Y2Fe5Co5 intermetallic (P4mm) by ML-r2SCAN meta-GGA → bulk modulus 130 GPa
indium vanadium oxide InVO2 (P-1) by ML-r2SCAN meta-GGA → bulk modulus 119 GPa